Surrogate-model predictions

zinc-blende gallium arsenide, chromium hopping between interstitial positions, q = +3 / ML-r2SCAN / migration barrier: 1.37 eV
wurtzite zinc oxide, titanium hopping between interstitial positions, q = +4 / estimated r2SCAN / migration barrier: 1.39 eV